Rough figures, taken from calculations and perturbed at random

{"compound": "Al2O3", "space_group": "C2/m", "system": "vacancy-mediated Mg diffusion, θ-phase, on Al's site, paired with a vacancy of Al, charge -4", "method": "approximate r2SCAN", "migration energy (along [0 1 0]) [eV]": 2.59}